Compound	Symmetry	Theory	Result
magnesium silicon phosphide (MgSiP₂)	#122	ML-r2SCANh, of the electrons alone, at long wavelengths	real part of the refractive index 2.7
Na₃EuLa₂O₆	#164	ML-DFT (r2SCAN)	hole effective mass m_h* in the (001) plane 5 m_0